Output of a DFT surrogate for real and hypothetical materials (not simulated directly).

compound; space group; method; optical birefringence (λ → ∞)
Rb3Pu3VZn3O13; C2; ML-r²SCAN shifted to the HSE06 gap; 0.12
LiIn3P2Te2; P-4m2; ML-r²SCAN+rVV10 shifted to the HSE06 gap; 0.04
C12H10BrNO; P-1; ML-r²SCAN+rVV10 shifted to the HSE06 gap; 0.4
ordered Sr3Zr0.125Ti0.875O5; I-4m2; ML-r²SCAN shifted to the HSE06 gap; 0.013
Pd3Ga2O9; C2/m; ML-r²SCAN shifted to the HSE06 gap; 0.3
NiHfTeO6; P-31c; ML-r²SCAN+U shifted to the HSE06 gap; 0.11
gallium niobate; C2/m; ML-r²SCAN shifted to the HSE06 gap; 0.08
Ba4SrGeBi2As2; P21/c; ML-r²SCAN+rVV10 shifted to the HSE06 gap; 0.4
C16H8Cl2N2O2Se2; P-1; ML-r²SCAN+rVV10 shifted to the HSE06 gap; 0.8
HfZr2Ni4Bi2Sb2; I-42m; ML-r²SCAN shifted to the HSE06 gap; 0.03
In2AlAs3; I-4m2; ML-r²SCAN+rVV10 shifted to the HSE06 gap; 0.009
C12H16O3S; P21; ML-r²SCAN+rVV10 shifted to the HSE06 gap; 0.11
Ca2CoMnO6; P21/c; ML-r²SCAN+U shifted to the HSE06 gap; 0.03
CsGe2VCl8; R-3; ML-r²SCAN+U+rVV10 shifted to the HSE06 gap; 0.05
Lu2Zr8O19; P63mc; ML-r²SCAN shifted to the HSE06 gap; 0.04
LiTeF6; P-1; ML-r²SCAN+U shifted to the HSE06 gap; 0.03